Properties predicted by machine learning for known or invented materials (not first-principles results):

We ran ML-HSE06 + spin-orbit coupling on the interface of In0.0625Ga0.9375As0.625Sb0.375 with Al0.625In0.375As grown on InP(001) (remark: this method failed a lab check) and found that its electron barrier from the first layer into the second is 0.35 eV.